All results below come from a machine-learned surrogate that estimates what the named method would give; none is a calculation or measurement. Some random noise has been added.

Based on estimated r2SCAN, the dopant segregation energy (positive if the dopant prefers the semiconductor interior to every interface site) for the F_i defect at the interface between Pt and Si(001) (remark: an idealized interface) is estimated at about -1.09 eV.
Next is Cr at an interstitial site at an interface site in the amorphous Si0.9Ge0.1O2/Si(001) stack (remark: an idealized interface; a learned potential made the glass), where estimated r2SCAN puts the segregation energy (dopant energy at the best interface site minus that inside the semiconductor) at -0.18 eV.
For reference, the estimated r2SCAN best-site segregation energy (interface minus semiconductor interior) for Ge occupying one Si site sitting between the HfRh3 (relaxed from COD 1537856) film and the Si(111) surface (remark: an idealized interface) is about -0.3 eV.
What does estimated r2SCAN give for the segregation energy (dopant energy at the best interface site minus that inside the semiconductor) of ZrIr2 (relaxed from COD 1522490) on Si(001) with a substitutional Be atom at the interface (remark: an idealized interface)? -1.8 eV.
The minimum segregation energy (interface minus semiconductor interior, at the most favourable site) for the VNi3/Ge(110) interface with substitutional As on the Ge site (remark: an idealized interface), according to estimated r2SCAN, is -1.5 eV.
Checked the estimated r2SCAN segregation energy for an extra Zn atom between lattice sites at the Ge(110) face beneath a layer of HfSi2 (remark: an idealized interface) and got about -2.54 eV.
The entry for the Nb interstitial where RhSi meets Ge(001) (remark: an idealized interface) records the estimated r2SCAN segregation energy (best interface site versus semiconductor bulk, negative values favour pile-up) as -2.64 eV.
Going by estimated r2SCAN, the segregation energy (minimum dopant energy over interface sites minus its energy within the semiconductor) for C occupying one Si site in the interfacial region of NbAl3/Si(111) (remark: an idealized interface) should be -1.3 eV.
Going by estimated r2SCAN, the segregation energy for one Sc atom in an interstitial position at the interface between Fe3Si and SiGe(110) (remark: an idealized interface) should be about -3.3 eV.
Estimated r2SCAN segregation energy (energy change on moving the dopant from inside the semiconductor to its most stable interface site) for H at an interstitial site at an interface site in the YGa6 (relaxed from COD 1523759)/Si(001) stack (remark: an idealized interface): about -1.3 eV.
